formula  symmetry  system  functional  remark  result
non-crystalline Se-Te-In-Ge (14 at.% Te, 7 at.% In and 4 at.% Ge, balance Se)  -  -  ML-r²SCAN+rVV10  a learned potential made the glass  formation energy relative to the pure elements -0.04 eV atom⁻¹
Mn4NiIr  P4/mmm, No. 123  (102) surface plane  ML-DFT (r2SCAN)  -  vacuum work function 4.47 eV
La3MgIr8  P4332  (211) surface  ML-r²SCAN+rVV10  -  vacuum work function 3.74 eV
Ge7Si25  P1, No. 1  Al_Ge center  ML-r²SCAN with HSE06 band edges  further charges may be stable  transition level ε(0/-1) measured from the VBM 0.02 eV
Ti3Mn2Ga  P4/mmm  -  ML-DFT (r2SCAN)  -  formation energy from the elements -0.28 eV atom⁻¹
ZnIn2SiN4  I-42m, No. 121  -  ML-DFT (r2SCAN)  -  high-frequency dielectric constant 6.04
Zn0.9375Mg0.0625Te/In0.3125Ga0.6875Sb heterostructure on In0.3125Ga0.6875Sb(001)  -  -  ML-HSE06 with spin–orbit coupling  this method failed a lab check  valence band lineup (Zn0.9375Mg0.0625Te measured from In0.3125Ga0.6875Sb) -0.70 eV
TiAl(101) in contact with TiSi(210)  -  -  ML-r²SCAN+rVV10  this method failed a lab check  ideal work of separation 3.11 J/m^2
In0.0625Ga0.9375Sb/Zn0.125Mg0.875Se heterostructure on In0.375Al0.625Sb(001)  -  -  ML-HSE06 with spin–orbit coupling  this method failed a lab check  conduction band lineup (Zn0.125Mg0.875Se measured from In0.0625Ga0.9375Sb) 0.41 eV
non-crystalline Ta-Sb-Se (28 at.% Sb and 18 at.% Se, balance Ta)  -  -  ML-r²SCAN+rVV10  a learned potential made the glass  elastic modulus (E) 80 GPa
HfMgTi4B10  P63/mmc, No. 194  -  ML-DFT (r2SCAN)  -  estimated band gap Eg 0.00 eV
ZnO(10-10)–MoP interface  -  -  ML-r²SCAN with HSE06 band edges  this method failed a lab check  n-type barrier height -0.05 eV
non-crystalline Ge-Se-Sb-Te (26 at.% Se, 22 at.% Sb and 19 at.% Te, balance Ge)  -  -  ML-DFT (r2SCAN)  a learned potential made the glass  static relative permittivity εr 29.6
Ag2CuAsO4  P1  Sr on Ag's site, in the growth that favours it most  ML-r²SCAN with HSE06 band edges  further charges may be stable  defect formation enthalpy with the Fermi energy at midgap 1.59 eV
TaTi22Pd14N  P1  (1-20) surface  ML-r²SCAN+rVV10  -  vacuum work function 4.10 eV
TlAg4S3  P4/mmm, No. 123  -  ML-DFT (r2SCAN)  -  αV/3 at 300 K 22.5 ppm/K
amorphous Mo63Nb26Ta11  -  -  ML-DFT (r2SCAN)  a learned potential made the glass  material density 10.20 g/cm3
Cs2Sr(CO3)2  R-3m, No. 166  -  ML-DFT (r2SCAN)  -  conduction-band effective mass 0.72 m_e
SrSnSiO5  C2/c  -  ML-r²SCANh  -  high-frequency dielectric constant 3.13
LaZrSbO6  P-31c, No. 163  -  ML-hybrid DFT (HSE06)  -  high-frequency dielectric constant 3.68
hafnium in copper at 800 K  -  -  ML-DFT (r2SCAN)  -  ΔG_seg (bulk → GB) -0.83 eV
Si0.46875Ge0.53125/Al0.875Ga0.125As0.8125Sb0.1875 heterostructure on GaAs(001)  -  -  ML-HSE06 with spin–orbit coupling  this method failed a lab check  conduction band lineup (Al0.875Ga0.125As0.8125Sb0.1875 measured from Si0.46875Ge0.53125) 0.20 eV
non-crystalline Sb-Te-S (39 at.% Te and 21 at.% S, balance Sb)  -  -  ML-r²SCAN+rVV10  a learned potential made the glass  formation energy relative to the pure elements -0.07 eV atom⁻¹
non-crystalline zinc tin silicon oxide (Zn0.66Sn0.21Si0.13O1.34)  -  -  ML-r²SCAN+rVV10  a learned potential made the glass  elastic modulus (E) 100 GPa